Wherever a method is named below, the value is a machine-learned estimate of what it would give, not a calculation or measurement. Some random noise has been added.

Next is an extra oxygen atom between lattice sites at the MgPd (relaxed from COD 1538006)/Si(111) interface (remark: an idealized interface), where surrogate r²SCAN puts the interface segregation energy at 0.2 eV.
With surrogate r²SCAN, the interface segregation energy (lowest-energy interface site minus semiconductor bulk site) for substitutional carbon on the Ge site located at the Ge(111)/Gd3Si5 boundary (remark: an idealized interface) is about -0.4 eV.
Based on surrogate r²SCAN, the bulk-to-interface transfer energy (dopant energy at the best interface site minus that in the semiconductor) for one magnesium atom in place of a host Ge atom sitting between the YCu2 film and the Ge(001) surface (remark: an idealized interface) is estimated at -2.42 eV.
With exchange and correlation described by surrogate r²SCAN, the interfacial segregation energy for the ruthenium interstitial at the boundary between Ge(111) and a film of La (remark: an idealized interface) is -2.60 eV.
We report the surrogate r²SCAN segregation energy (final minus initial energy as the dopant leaves the semiconductor interior for the best interface site) for chromium at an interstitial site at the plane of contact between HfIr3 (relaxed from COD 1522740) and Si(001) (remark: an idealized interface) as -1.09 eV.
Applied to nickel at an interstitial site sitting between the CoSi film and the Si(110) surface (remark: an idealized interface), surrogate r²SCAN gives the segregation energy (negative when the best interface site is more stable than a site inside the semiconductor) as about -2.4 eV.
Entry for the Pd_i defect at the a-TiO2/Ge(001) interface (remark: an idealized interface; a learned potential made the glass): surrogate r²SCAN segregation energy (minimum dopant energy over interface sites minus its energy within the semiconductor) = -0.8 eV.
The interface segregation energy that surrogate r²SCAN assigns to aluminum at a site normally held by Si at the plane of contact between Mo8P5 (relaxed from COD 1527600) and Si(111) (remark: an idealized interface) is about -1.20 eV.
We consider germanium substituting for Si at the plane of contact between Al and Si(111) (remark: an idealized interface), for which the surrogate r²SCAN segregation energy (best interface site versus semiconductor bulk, negative values favour pile-up) is 0.1 eV.
Result for Ni2Ge on Ge(110) with the Nb_i defect at the interface (remark: an idealized interface), surrogate r²SCAN level, segregation energy (negative when the best interface site is more stable than a site inside the semiconductor): -3.6 eV.
